Machine-learning estimates for known or invented materials (not simulated directly).

According to ML-r²SCAN, Li4Be2Al4Si3Te16 [Pm] has a bulk modulus K of 26.6 GPa.
According to ML-r2SCAN+rVV10, C9H8N2O3 [P21] has a bulk modulus K of 14.5 GPa.